{"compound": "ZrMnTeSe₂", "space_group": "R3̄", "method": "ML-r2SCAN+U and HSE06", "highest polar longitudinal frequency [cm-1]": 247}
{"compound": "Al₂AsRu₂S₅", "space_group": "P2₁", "method": "ML-r²SCAN", "highest polar longitudinal frequency [cm-1]": 495}
{"compound": "Zn3S2Se", "space_group": "Cc", "method": "ML-r2SCAN+rVV10 and r2SCAN", "highest polar longitudinal frequency [cm-1]": 340}
{"compound": "ZnRh₂O₄", "space_group": "Imma", "method": "ML-r²SCAN", "highest polar longitudinal frequency [cm-1]": 656}